1. As₃CaK₂Ta (space group #62), T/K = 300: ML-r2SCAN+rVV10 isotopically pure lattice thermal conductivity 0.99 W/(m K)
2. BiLuO₈V₂ (space group #119), Lu_Bi, optimal growth conditions for forming the defect: ML-r2SCAN with HSE06 band edges (remark: further charges may be stable) defect formation energy with EF halfway between the VBM and CBM 0.12 eV
3. InPdSc (space group #189): ML-r2SCAN (remark: without LO-TO splitting) ω_max(Γ) 213 1/cm
4. magnesium hexafluorogermanate (space group #20): ML-r2SCAN CBM effective mass 0.64 mₑ